Surrogate-model predictions

Formula  Method  Remark  Result
Fm3̄m Ni(111)/Fm3̄m LaTe(100)  ML-predicted r2SCAN+rVV10  -  work of separation (WoS) 2.3 J/m^2
Pm3̄n V₃Sb(100)/I4/mmm Hf₃Te₂(001)  ML-predicted r2SCAN+rVV10  -  work of separation (WoS) 1.21 J/m^2
P3̄m1 Sm₂O₂Se(011̄1)/Fd3̄m Si(100)  ML-predicted r2SCAN+rVV10  -  work of separation (WoS) 1.36 J/m^2
Cmcm CaAg(010)/P2₁/m MoTe₂(001)  ML-predicted r2SCAN+rVV10  -  work of separation (WoS) 1.13 J/m^2
P1̄ HfZrO₄(001) [baddeleyite (001)]/Fd3̄m Y₂Ti₂O₇(100)  ML-predicted r2SCAN+rVV10  -  work of separation (WoS) 2.06 J/m^2
Ni(111) on scheelite-type CaMoO₄(112)  ML-predicted r2SCAN+rVV10  this method failed a lab check: a work of adhesion's change between two substrates  interfacial cleavage energy 0.99 J/m^2
NiAl(110) on TiSi₂(001) (C49 type)  ML-predicted r2SCAN+rVV10  this method has passed no lab check, and failed one on pairs that react  interfacial cleavage energy 2.85 J/m^2
Rh(001) on BN(110) (zinc blende type)  ML-predicted r2SCAN+rVV10  this method failed its lab check  interfacial cleavage energy 2.5 J/m^2
P21/m MoTe2(001) on I4/mmm Mn2Au(110)  ML-predicted r2SCAN+rVV10  -  work of separation (WoS) 0.99 J/m^2
R3̄c LaCuO₃(011̄2)/P6₃/m Nb₃Te₄(101̄0)  ML-predicted r2SCAN+rVV10  -  work of separation (WoS) 3.09 J/m^2
R-3c LaCuO3(10-14) on Fm-3m KF(100)  ML-predicted r2SCAN+rVV10  this method failed a lab check: work of separation  work of separation (WoS) 0.3 J/m^2
P6₃/mmc V₂AlC(0001)/Pnma YAlO₃(100)  ML-predicted r2SCAN+rVV10  this method failed a lab check: work of separation  work of separation (WoS) 2.25 J/m^2